Neural-network predictions for materials that may not exist (not simulated directly)

Fm-3m NbC(100)/F-43m BeSe(100) interface; ML-r2SCAN+rVV10 (remark: this method failed a lab check); W_sep 1.19 J/m^2
I4/m XeIF7(001)/R3m InSe(0001); ML-r2SCAN+rVV10 with HSE06 band edges; valence band offset (film relative to the substrate) -4.06 eV
Ir(001)–YVO4(110) interface; ML-r2SCAN+rVV10 (remark: this method failed a lab check); W_sep 1.28 J/m^2
Pd2PtNi (space group I4/mcm, no. 140); ML-HSE; predicted band gap 0.00 eV
NaF2 (space group C2/c, no. 15); ML-r²SCAN (remark: without LO-TO splitting); maximum zone-center phonon frequency (no LO-TO splitting) 511 cm-1
amorphous Sn66Zn19Ge15 oxide; ML-r²SCAN (remark: a learned potential made the glass); static dielectric constant ε_0 13.9
C14H8N2 (space group P2_1/c, no. 14); ML-r2SCAN+rVV10; effective hole mass 4.3 m0
amorphous 38.1HfO2-34TiO2-24.7ZrO2-3.1Nb2O5 (mol%); ML-r2SCAN+rVV10 (remark: a learned potential made the glass); formation energy -3.53 eV per atom